Learned estimates of DFT results

ML-HSE run on Na3SH4 (space group I-42m) finished: predicted band gap = 4.35 eV
ML-HSE run on Hf4OC (space group I4_1md) finished: predicted band gap = 0.00 eV
ML-HSE run on CdH2Cl2 (space group C2/m) finished: predicted band gap = 5.40 eV
ML-HSE run on VCdAg6As11Se2 (space group P-1) finished: predicted band gap = 0.45 eV